BaSrCuGe (space group C2, no. 5) / ML-r2SCAN+rVV10 / G-modulus 11 GPa
Zr6ON6 (space group R3m) / ML-r2SCAN meta-GGA / G-modulus 123 GPa
SrMgSiS4 (space group Pnma, no. 62) / ML-r2SCAN meta-GGA / G-modulus 22 GPa
KIn2WF8 (space group C2/m) / ML-r2SCAN+U / G-modulus 10 GPa
Ba2Ta3WO12 (space group R-3m, no. 166) / ML-r2SCAN+U / G-modulus 71 GPa
AgLaCoFeO6 (space group Pc, no. 7) / ML-r2SCAN+U / G-modulus 68 GPa
Ga4Ge3O12 (space group C2/c, no. 15) / ML-r2SCAN meta-GGA / G-modulus 89 GPa
Ca2PbF6 (space group P-3m1, no. 164) / ML-r2SCAN+rVV10 / G-modulus 37 GPa